These calculated values have been blurred a little, so none is exact.

For the (Ge_La–Si_La) defect complex in hexagonal lanthanum(III) oxide, we find the approximate DFT-HSE06 binding energy for neutral pair from neutral constituents (positive means attraction) to be about 2.8 eV.
The entry for the (Ca_Ga–Ca_Ga) defect complex in wurtzite gallium(III) nitride (P63mc, #186) records the approximate DFT-HSE06 binding energy for neutral pair from neutral constituents (positive means attraction) as about 0.2 eV.
This section concerns the (S_P–Se_P) defect complex in zinc-blende indium(III) phosphide, whose binding energy for neutral pair from neutral constituents (positive means attraction) in approximate DFT-HSE06 is about -0.01 eV.
Approximate DFT-HSE06 binding energy for neutral pair from neutral constituents (positive means attraction) for the (La_Al–La_Al) defect complex in alpha-aluminium oxide (R-3c, #167): about 0.2 eV.
The approximate DFT-HSE06 functional places the binding energy for neutral pair from neutral constituents (positive means attraction) for the (Hf_Ga–O_i) defect complex in β-gallia (C2/m, #12) at 1.16 eV.
In this work, the binding energy for neutral pair from neutral constituents (positive means attraction) for the (S_Si–Si_i) defect complex in diamond cubic silicon (Fd-3m, #227) (remark: S_Si–Si_i(0) has rearranged away from the named sites) at the approximate DFT-HSE06 level is 3.88 eV.
With exchange and correlation described by approximate DFT-HSE06, the binding energy for neutral pair from neutral constituents (positive means attraction) for the (Cd_Ga–In_Ga) defect complex in hexagonal gallium(III) nitride is about -0.10 eV.
Approximate DFT-HSE06 puts the binding energy for neutral pair from neutral constituents (positive means attraction) for the (F_O–N_O) defect complex in theta-aluminium oxide at about 4.12 eV.
Within the approximate DFT-HSE06 approximation, the binding energy for neutral pair from neutral constituents (positive means attraction) for the (Be_Ga–v_Sb) defect complex in zinc-blende gallium antimonide (F-43m, #216) (remark: v_Sb can rearrange into a lower defect) takes the value 1.05 eV.
When the (Ti_Hf–Zr_Hf) defect complex in ferroelectric orthorhombic hafnium dioxide is treated with approximate DFT-HSE06, the binding energy for neutral pair from neutral constituents (positive means attraction) is about -0.1 eV.
Turning to N on O's site next to Na on Zn's site in wurtzite ZnO (P63mc) (remark: a level of Na_Zn may be missing), the approximate DFT-HSE06 binding energy for neutral pair from neutral constituents (positive means attraction) amounts to 1.4 eV.
We consider the (W_In–O_i) defect complex in monoclinic InGaZnO4 (IGZO) (P2/m, #10, an ordered alloy) (remark: the host may rearrange around W_In–O_i(0)), for which the approximate DFT-HSE06 binding energy for neutral pair from neutral constituents (positive means attraction) is about 2.24 eV.
The approximate DFT-HSE06 result for the binding energy for neutral pair from neutral constituents (positive means attraction) of the (Zr_Al–v_N) defect complex in 2H-aluminum nitride is 2.95 eV.
Approximate DFT-HSE06 | the (Sn_In–v_Zn) defect complex in monoclinic InGaZnO4 (IGZO) (P2/m, #10, an ordered alloy) (remark: Sn_In–v_Zn can rearrange into a lower defect; the host may rearrange around v_Zn(0)) | binding energy for neutral pair from neutral constituents (positive means attraction) | about 1.9 eV
The binding energy for neutral pair from neutral constituents (positive means attraction) that approximate DFT-HSE06 assigns to the (Lu_Hf–Sc_Hf) defect complex in monoclinic hafnium dioxide (P21/c, #14) is about 1.10 eV.
Approximate DFT-HSE06 predicts the binding energy for neutral pair from neutral constituents (positive means attraction) for the (Mg_Si–P_Si) defect complex in 4H-silicon carbide to be 3.0 eV.
